Surrogate-model predictions

| Formula | Symmetry | Case | Functional | Remark | Result |
|---|---|---|---|---|---|
| monoclinic ZrO2 | P21/c | Ca on Zr's site next to interstitial Co | ML-predicted HSE06 | shallow levels aren't counted | transition level below conduction band (-1/-2) 0.86 eV |
| 4H-SiC | P63mc | Au on C's site next to S on C's site | surrogate HSE06 | shallow levels aren't counted | transition level below conduction band (+3/+2) 3 eV |